Surrogate-model predictions

Within ML-DFT-HSE06, Se on O's site next to Ta on Hf's site in HfO2 (space group Pca21) is found to have a binding energy (positive if they attract) (Se_O(+2) + Ta_Hf(+1) → Se_O–Ta_Hf(+3)) of -0.05 eV. Within ML-estimated DFT-HSE06, a nearest-neighbor Cu_i–Mg_Si pair in quartz (silicon(IV) oxide) (space group P3221) is found to have a binding energy (positive if they attract) (between neutral defects) of 7.02 eV. A nearest-neighbor Li_i–Co_i pair in aluminium nitride was studied in surrogate DFT-HSE06, where its binding energy (positive if they attract) (Co_i(-1) + Li_i(+1) → Co_i–Li_i(0)) equals 1.16 eV. Within ML-predicted DFT-HSE06, a nearest-neighbor Li_i–C_O pair in theta-aluminum(III) oxide is found to have a binding energy (positive if they attract) (C_O(0) + Li_i(+1) → C_O–Li_i(+1)) of 0.2 eV.